| Formula | Method | Remark | Unrelaxed work of separation [J/m²] |
|---|---|---|---|
| crystalline Mo3TaN4 gate electrode on HfSiO4 | ML-DFT-r2SCAN | a learned potential made the glass | 1.28 |
| SbIn gate electrode on ZrO2 | ML-DFT-r2SCAN | a learned potential made the glass | 0.78 |
| crystalline Al3V on amorphous HfO2 with 2 O/nm² between them | ML-DFT-r2SCAN | a learned potential made the glass | 2.30 |
| Cu3Zr gate electrode on HfO2 | ML-DFT-r2SCAN | a learned potential made the glass | 2.43 |